| Crystal | Symmetry | Functional | Intraband plasma frequency [eV] |
|---|---|---|---|
| rhombohedral Y$_8$Ge$_3$SbSe$_3$ | R$\bar{3}$m | ML-r2SCAN+rVV10 | 2.22 |
| monoclinic Pb-In-Al compound PbInAl$_3$ | P2$_1$/c | ML-DFT-r2SCAN | 5.31 |
| tetragonal Mg-Au-In compound MgAu$_{12}$In$_3$ | P4/mmm | ML-DFT-r2SCAN | 7.25 |
| monoclinic Ca-Dy-Cd-Ru compound CaDyCd$_2$Ru | P2$_1$/m | ML-DFT-r2SCAN | 3.26 |
| orthorhombic Ga-In-Al compound GaIn$_3$Al$_2$ | Imma | ML-DFT-r2SCAN | 8.71 |
| cubic magnesium platinum carbide (MgPt$_3$C) | Pm$\bar{3}$m | ML-DFT-r2SCAN | 3.40 |
| orthorhombic W-Ni-Ir compound W$_2$NiIr | Pmm2 | ML-DFT-r2SCAN | 5.44 |
| monoclinic YNi$_5$Sb$_2$Pd$_4$ | Pm | ML-DFT-r2SCAN | 2.93 |